A fitted model's guesses for possibly hypothetical materials:

compound & symmetry & method & reflectance (550 nm) [%] \\
\hline
Sc5Ga5Bi & P-6m2 & ML-r2SCAN & 52.5 \\
Hf$_{2}$IrIn & P4/mmm & ML-r2SCAN & 50.9 \\
Ag$_{2}$Rh$_{3}$AuGe$_{4}$ & P$\bar{4}$m2 & ML-r2SCAN & 50.1 \\
Y$_{5}$IrIn$_{2}$ & Pbam & ML-r2SCAN & 48.4 \\
CaPt$_{2}$Zn$_{9}$ & I4$_{1}$/amd & ML-r2SCAN & 64.3 \\
Y4GaSbN & R-3m & ML-r2SCAN+rVV10 & 41.1 \\
RbKPb$_{2}$Au$_{2}$ & Imm2 & ML-r2SCAN+rVV10 & 48.6 \\
Hf$_{2}$CuSb$_{4}$ & P$\bar{4}$m2 & ML-r2SCAN & 51.8 \\
LaPd$_{5}$Ga$_{7}$ & Imm2 & ML-r2SCAN & 56.1 \\
Ta$_{2}$Zn$_{3}$Cr$_{2}$Ge$_{2}$Ir$_{6}$ & Fmmm & ML-r2SCAN & 54.1 \\
La$_{3}$ZnAl$_{12}$ & P4/mmm & ML-r2SCAN & 68.3 \\
NbZnGaMg & I$\bar{4}$m2 & ML-r2SCAN & 45.4 \\
BaRh$_{2}$Zn$_{3}$ & P6/mmm & ML-r2SCAN & 48.3 \\
La$_{4}$PdZn & Cmmm & ML-r2SCAN & 63.3 \\
Sc$_{3}$TiN$_{4}$ & Cmmm & ML-r2SCAN & 22.1 \\
Ca4Mg4Cu3Au3 & Cmme & ML-r2SCAN & 72.1 \\
Ca$_{6}$CoCu$_{2}$Au & Cmc2$_{1}$ & ML-r2SCAN & 62.2 \\
Ti$_{5}$W & P$\bar{1}$ & ML-r2SCAN & 52.6 \\
Y2AgSc & Amm2 & ML-r2SCAN & 51.5 \\
Sr$_{4}$CrFe$_{3}$O$_{12}$ & Im$\bar{3}$m & ML-r2SCAN+U & 20.1 \\
AgCu$_{6}$Sn$_{5}$ & Pmmm & ML-r2SCAN & 73.4 \\
La$_{2}$AgSi & P2$_{1}$/m & ML-r2SCAN & 49.8 \\
Ti$_{12}$CrAl$_{3}$ & P$\bar{6}$m2 & ML-r2SCAN & 55.1 \\
Mg14Al2Si24BPt7 & R32 & ML-r2SCAN & 49.0 \\
Ba3MgZn7 & Cmcm & ML-r2SCAN & 59.1 \\
Y2Cu4GaAl3 & P-4m2 & ML-r2SCAN & 49.7 \\
Co$_{2}$PrCa$_{2}$Ge$_{3}$C & P6$_{3}$/mmc, #194 & ML-r2SCAN+rVV10 & 44.7 \\
Zr$_{2}$Ag$_{2}$Al & I4/mmm & ML-r2SCAN & 55.8 \\
ScPdSb & P6$_{3}$mc & ML-r2SCAN & 47.5 \\
Sc$_{6}$Bi$_{3}$B$_{2}$Te & C2/m & ML-r2SCAN+rVV10 & 43.3 \\
V$_{5}$Si$_{3}$Pt & P6$_{3}$/mcm & ML-r2SCAN & 52.5 \\
V$_{6}$C$_{2}$NS$_{3}$ & C2/m & ML-r2SCAN & 49.2 \\